{"compound": "SrBiO2Cl (101)", "space_group": "Cmcm", "system": "from the bulk band edges", "method": "ML-r2SCAN", "ionization energy [eV]": 5.37}
{"compound": "LiZr3Ga2", "space_group": "P212121", "system": "(001) surface", "method": "an ML model of the study of adsorption in HSE06 (starting from r2SCAN's structures)", "adsorption energy of CO by HSE06 [eV]": -2.97}
{"compound": "La4Te3SeO2", "space_group": "P222", "method": "ML-HSE06", "predicted band gap [eV]": 1.66}
{"compound": "TbCuAsRh2", "space_group": "Pmm2", "method": "ML-r2SCAN", "shear modulus [GPa]": 55}